compound  space group  theory  stiffness coefficient c44 [GPa]
Li₂NiGa  F4̄3m  ML-DFT (r2SCAN)  66.2